Compound  Space group  System  Theory  Remark  Result
amorphous Ti–La–O (28.5 at.% Ti, 5.8 at.% La and 65.7 at.% O)  -  -  ML-r2SCAN with HSE06's shift  a learned potential made the glass; this method failed a lab check  estimated optical gap E_opt from Tauc extrapolation 4.13 eV
WC-type MoP(0001)/trigonal BaMg2P2(0001) contact  -  -  ML-r2SCAN+rVV10 with HSE06 band edges  this method failed a lab check  electron Schottky barrier 0.05 eV
Si(100) contacted by RuB2, with Be segregated at the interface  -  -  ML-r2SCAN meta-GGA  -  specific interfacial energy 1.15 J m⁻²
orthorhombic Cu2GeTe3(010) on a tetragonal Cu2HgGeS4(001) substrate  -  -  ML-r2SCAN+rVV10  this method failed a lab check  interface separation energy 0.47 J m⁻²
amorphous Ba47Ti34Al19 oxide  -  -  ML-r2SCAN+rVV10  a learned potential made the glass  formation energy relative to the pure elements -3.30 eV/atom
SiGe(100) contacted by ScAu  -  -  ML-r2SCAN meta-GGA  -  specific interfacial energy 0.27 J m⁻²
Sc3ZnGa2  Cmcm  (011) surface  ML-r2SCAN meta-GGA  -  surface energy 1.36 J m⁻²
BaMgSbF  P4/nmm  -  ML-r2SCAN meta-GGA  -  electron effective mass m* 0.35 mₑ
tetragonal La5Sc4Ag4  #87  -  ML-r2SCAN meta-GGA  -  estimated energy band gap 0.00 eV
monoclinic Cs2Ce2PuTe6  #12  -  ML-r2SCAN+rVV10  -  estimated energy band gap 0.00 eV
amorphous Si–La–Sc–O (22.7 at.% Si, 9.6 at.% La, 3.2 at.% Sc and 64.5 at.% O)  -  -  ML-r2SCAN meta-GGA  a learned potential made the glass  energy of formation (E_form) -3.21 eV/atom
film of half-Heusler NdPdBi(100) on monoclinic ScTaO4(010)  -  -  ML-r2SCAN+rVV10 with HSE06 band edges  4f levels left out  hole barrier from NdPdBi into ScTaO4 4.89 eV
monoclinic bismuth scandium oxide (BiScO3)  #12  T = 300 K  ML-r2SCAN meta-GGA  -  monoisotopic lattice thermal conductivity 3.5 W/m·K
tetragonal Y3Fe4GaO12  #122  -  ML-r2SCAN+U  -  K0 182 GPa
cubic Zr3InPN4  #216  native P interstitial (P_i)  ML-DD-RSH-CAM  further charges may be stable  (0/1+) donor level above the valence band 0.87 eV
CdSe(10-10) contacted by ScAl3  -  -  ML-r2SCAN meta-GGA  -  specific interfacial energy -0.02 J m⁻²
amorphous Si–Sr–O–N (22.3 at.% Si, 19 at.% Sr, 48.7 at.% O and 10 at.% N)  -  -  ML-HSE06 hybrid DFT  a learned potential made the glass  estimated band gap including tail states 4.26 eV
monoclinic KBaGdMo3O12  #9  -  ML-r2SCAN+U  -  electron effective mass m* 6.4 mₑ
tetragonal La2MgAgAs2O2  #115  -  ML-r2SCAN meta-GGA  -  K0 69 GPa
monoclinic palladium(II) selenite (PdSeO3)  #11  H interstitial (H_i)  ML-r2SCAN+rVV10 with HSE06 band edges  further charges may be stable  (0/1+) donor level above the valence band 1.29 eV
amorphous Mg–Zn–Ga–O (40 at.% Mg, 6.9 at.% Zn, 2.5 at.% Ga and 50.6 at.% O)  -  -  ML-r2SCAN+rVV10  a learned potential made the glass  density 3.45 g/cm^3
Ti2Ir5Si  Pm  -  ML-r2SCAN meta-GGA  -  shear elastic modulus 134 GPa
monoclinic Ca2LaV3O9  #12  -  ML-HSE06 hybrid DFT  -  ion-clamped dielectric constant 6.42
monoclinic GaAlCrF6  #5  -  ML-HSE06 hybrid DFT  -  estimated energy band gap 4.06 eV